{"compound": "NdO₄Pt₂", "space_group": "No. 131", "method": "ML-r2SCAN", "shear modulus [GPa]": 49}
{"compound": "Sn2SbSe", "space_group": "R-3m", "method": "ML-r2SCAN+rVV10", "shear modulus [GPa]": 26}
{"compound": "Cu₆MnO₁₅Zr₂", "space_group": "No. 14", "method": "ML-r2SCAN", "shear modulus [GPa]": 76}
{"compound": "AlMg₅Se₄", "space_group": "No. 87", "method": "ML-r2SCAN", "shear modulus [GPa]": 30}
{"compound": "B₂Nb₄SSn", "space_group": "No. 187", "method": "ML-r2SCAN", "shear modulus [GPa]": 103}
{"compound": "Co₅La₈Pt", "space_group": "No. 82", "method": "ML-r2SCAN", "shear modulus [GPa]": 13}
{"compound": "Zn13Ge2", "space_group": "P4/n", "method": "ML-r2SCAN", "shear modulus [GPa]": 21}
{"compound": "ScZrBi", "space_group": "F-43m", "method": "ML-r2SCAN+rVV10", "shear modulus [GPa]": 31}